These calculated values have been blurred a little, so none is exact

Compound & Space group & Case & Theory & Remark & Result \\
\hline
alpha-quartz SiO2 & P3221 & S on O's site next to Zr on Si's site & approximate HSE & the host may rearrange around S_O–Zr_Si(+2) & trap level E$_t$ − E$_v$ (2+/+) 1.77 eV \\
rutile (TiO$_2$) & - & defect pair of an aluminum atom occupying a titanium lattice site and a magnesium atom occupying a titanium lattice site & approximate HSE & sensitive to the host's soft mode & trap level E$_t$ − E$_v$ (0/3−) 0.41 eV \\
hexagonal La$_2$O$_3$ & - & defect pair of a nitrogen atom occupying an oxygen lattice site and a strontium atom occupying a lanthanum lattice site & approximate HSE & the host may rearrange around N_O–Sr_La(+2) & trap level E$_t$ − E$_v$ (3+/2+) 1.72 eV \\
HfZrO4 & Pc & La on Zr's site next to Ti on Hf's site, an ordered alloy & approximate HSE & the host may rearrange around La_Zr–Ti_Hf(+1) & trap level E$_t$ − E$_v$ (+/0) 0.92 eV \\
diamond cubic Si & Fd-3m & B on Si's site next to interstitial Fe & approximate HSE & - & trap level E$_t$ − E$_v$ (+/0) 0.32 eV \\
4H-SiC & P63mc & Cl on C's site next to P on Si's site & approximate HSE & Cl_C–P_Si(+4) may not be converged & trap level E$_t$ − E$_v$ (4+/3+) 0.17 eV \\
wurtzite GaN & P63mc & C on N's site next to a vacancy of Ga & approximate HSE & C_N–v_Ga(0) can rearrange into a lower defect; C_N–v_Ga can rearrange into a lower defect & trap level E$_t$ − E$_v$ (0/3−) 2.13 eV \\
HfSiO$_4$ & No. 141 & oxygen vacancy & approximate HSE & some electrons of v_O(-3) may be the host's own & trap level E$_t$ − E$_v$ (2−/3−) 6.72 eV \\
monoclinic ZrO2 & P21/c & F on O's site next to N on O's site & approximate HSE & F_O–N_O(+6) may not be converged; F_O–N_O(+5) may not be converged & trap level E$_t$ − E$_v$ (6+/5+) 0.81 eV \\
HfO$_2$ & No. 29 & defect pair of a fluorine atom occupying an oxygen lattice site and a silicon atom occupying a hafnium lattice site & approximate HSE & some electrons of F_O–Si_Hf(-2) may be the host's own; some electrons of F_O–Si_Hf(-3) may be the host's own & trap level E$_t$ − E$_v$ (2−/3−) 5.23 eV \\
wurtzite AlN & No. 186 & defect pair of a sulfur atom occupying a nitrogen lattice site and the aluminum vacancy & approximate HSE & S_N–v_Al can rearrange into a lower defect & trap level E$_t$ − E$_v$ (0/−) 1.89 eV \\
zinc-blende GaAs & No. 216 & defect pair of an oxygen atom occupying an arsenic lattice site and a silicon atom occupying an arsenic lattice site & approximate HSE & the host may rearrange around O_As–Si_As(-2) & trap level E$_t$ − E$_v$ (0/2−) 0.64 eV \\